| compound | symmetry | theory | remark | top zone-centre optical mode [cm-1] |
|---|---|---|---|---|
| Zn2Sc2O5 | Cc | ML-r2SCAN | without LO-TO splitting | 649 |
| Ba3Sc2Se6 | I4/mmm | ML-HSE06 | without LO-TO splitting | 316 |
| hexagonal BaIn9Ir2 | P6/mmm, No. 191 | ML-r2SCAN | without LO-TO splitting | 239 |
| orthorhombic Al2LiN4V | Pmn21, No. 31 | ML-r2SCAN | without LO-TO splitting | 896 |
| LaSb7O19 | P-6c2 | ML-r²SCANh | without LO-TO splitting | 876 |
| hexagonal AsPd2 | P-62m, No. 189 | ML-r2SCAN | without LO-TO splitting | 227 |
| monoclinic Ag2Ce3Cs3LiSe9 | P21, No. 4 | ML-HSEsol | without LO-TO splitting | 277 |
| SrV3O7 | Pnma | ML-PBEsol+U | without LO-TO splitting | 1043 |